Output of a DFT surrogate for real and hypothetical materials (not calculations)

[ML-r2SCAN with HSE06 band edges] sodium octafluorotantalate (Na3TaF8) [C2/c], W replacing Ta (remark: further charges may be stable): transition level above valence band (0/-1) = 6.3 eV